Estimates for ideal, clean interfaces

| Compound | Theory | Remark | Result |
|---|---|---|---|
| tetragonal ZrS(001)/hexagonal Co(10-11) interface | ML-estimated r2SCAN+rVV10 | - | ideal work of separation (W_sep) 1.92 J/m2 |
| orthorhombic BaGeO3(001)/monoclinic SrNb2O6(101) interface | ML-estimated r2SCAN+rVV10 | - | ideal work of separation (W_sep) 0.79 J/m2 |
| cubic SrMg(100)/α-V3S(110) interface | ML-estimated r2SCAN+rVV10 | - | ideal work of separation (W_sep) 1.91 J/m2 |
| TiAl(101) on Ta2O5(100) (B-type pentoxide structure) | ML-estimated r2SCAN+rVV10 | this method failed a lab check: a work of adhesion's change between two substrates | separation work 1.73 J/m2 |
| tetragonal Mo5Ge3(110)/hexagonal NbAu2(10-10) interface | ML-estimated r2SCAN+rVV10 | - | ideal work of separation (W_sep) 4.43 J/m2 |
| trigonal AlPO4(0001)/rhombohedral Ga2O3(0001) interface | ML-estimated r2SCAN+rVV10 | - | ideal work of separation (W_sep) 2.23 J/m2 |
| hexagonal NiSb(10-10)/cubic LaPd3(100) interface | ML-estimated r2SCAN+rVV10 | - | ideal work of separation (W_sep) 2.62 J/m2 |
| tetragonal Cr5B3(001)/cubic AlAs(100) interface | ML-estimated r2SCAN+rVV10 | this method failed a lab check: work of separation | ideal work of separation (W_sep) 4.08 J/m2 |
| tetragonal ZrO2(101)/orthorhombic Ba2ZnAs2(010) interface | ML-estimated r2SCAN+rVV10 | - | ideal work of separation (W_sep) 0.69 J/m2 |
| cubic MgAu(110)/orthorhombic Co2Si(101) interface | ML-estimated r2SCAN+rVV10 | - | ideal work of separation (W_sep) 2.72 J/m2 |
| cubic ZrMo2(110)/cementite-type Cr3C(011) interface | ML-estimated r2SCAN+rVV10 | - | ideal work of separation (W_sep) 6 J/m2 |
| tetragonal Ca4Sb2O(001)/orthorhombic Ag3PS4(100) interface | ML-estimated r2SCAN+rVV10 | - | ideal work of separation (W_sep) 0.84 J/m2 |
| trigonal Ta2C(0001)/cubic LaRh2(110) interface | ML-estimated r2SCAN+rVV10 | - | ideal work of separation (W_sep) 4.6 J/m2 |
| C15 LuIr2(100)/kesterite Cu2ZnSnS4(100) interface | ML-estimated r2SCAN+rVV10 | this method failed a lab check: work of separation | ideal work of separation (W_sep) 3.04 J/m2 |
| anti-ThCr2Si2-type Gd2BiO2(001)/orthorhombic La3TaO7(001) interface | ML-estimated r2SCAN+rVV10 | this method failed a lab check: work of separation | ideal work of separation (W_sep) 2.05 J/m2 |
| cubic Ar(111)/triclinic CaGe2O5(100) interface | ML-estimated r2SCAN+rVV10 | - | ideal work of separation (W_sep) 0.16 J/m2 |